Machine-learning estimates, not calculations

o-HfO2 (Pca21), La_Hf-W_Hf complex by estimated HSE06 -> binding energy with the Fermi level at the host's own trapped hole's level -0.06 eV
4H-carborundum, interstitial vanadium adjacent to an As atom occupying a Si lattice site by ML-HSE06 (remark: shallow levels aren't counted) -> E_CBM - E(+3/+2) 2.32 eV
theta-Al2O3, 1NN complex of substitutional Zr on the Al site with the Be-on-Al substitution by ML-predicted HSE06 (remark: shallow levels aren't counted) -> ε(+1/0) referenced to the valence band edge 0.53 eV